# Surrogate-model predictions for known or invented materials (not first-principles results)

[ML-r2SCAN+rVV10] Sn4In3Ca (221) [P-43m, no. 215]: γ_surf = 0.54 J/m2
[ML-HSE06] C15H10KNO5 [P21, no. 4]: predicted E_gap = 3.15 eV
[ML-HSE06 on a learned potential's paths] Fe4Rb2O7 [P-31m, no. 162], rubidium vacancy migration, ion charge: 3, path: the easiest: diffusion barrier = 0.86 eV
[ML-r2SCAN+rVV10] R3m MoS2(0001) on Fm-3m LaP(100) (remark: this method failed a lab check): interfacial work of separation = 0.49 J/m2
[ML-HSE06] NbCsO3 [Cc, no. 9]: predicted E_gap = 4.43 eV
[an ML model of a dielectric-dependent hybrid + spin-orbit coupling] BaGeO3/Ba0.5Sr0.5ZrO3 on SrTiO3(001) (remark: this method failed a lab check): VBM of BaGeO3 relative to Ba0.5Sr0.5ZrO3 = 0.48 eV
[ML-r²SCAN] Be5Au/ZnSe(001) interface: areal energy density of the interface = 0.79 J/m2
[ML-r²SCAN] La2Ba3Sb4 [C2221, no. 20], at 300 K: lattice thermal conductivity κ_l in the absence of isotopic disorder = 1.10 W m⁻¹ K⁻¹
[ML-r2SCAN+rVV10 with HSE06 band edges] hexagonal Si3N4(0001) deposited on trigonal ZrSe2(0001): VBM of Si3N4 relative to ZrSe2 = -0.18 eV
[ML-HSE06 + spin-orbit coupling] GaAs0.4375P0.5625/Hg0.25Zn0.5Cd0.25S heterojunction, (110) orientation, at the in-plane lattice constant of GaP (remark: this method failed a lab check): VBM of GaAs0.4375P0.5625 relative to Hg0.25Zn0.5Cd0.25S = 0.94 eV
[ML-PBEsol + spin-orbit coupling] YRhSi [P-1]: resistivity ρ at 300 K = 87 micro-ohm cm
[an ML model of the study of adsorption in HSE06 (starting from r2SCAN's structures)] Fe6Ta2B (101) [I4/mmm, no. 139]: sulfur adsorption energy calculated with the HSE06 hybrid functional = -2.97 eV
[ML-DD-r2SCANH with spin-orbit coupling] Rb3Cs2AtO6 [C2/m, no. 12]: predicted E_gap = 4.12 eV
[ML-r2SCAN+rVV10] Pnma GeS(001) on I4/mmm PbF4(001) (remark: this method failed a lab check): interfacial work of separation = 1.21 J/m2
[ML-r²SCAN] Fe0.18Ta0.11Si0.51B0.2 glass (remark: a learned potential made the glass): density ρ = 6.46 g/cm³
[ML-r2SCAN+rVV10] polar orthorhombic hafnia-type HfO2(110)/Fe(110) interface (remark: this method failed a lab check): interfacial work of separation = 2.01 J/m2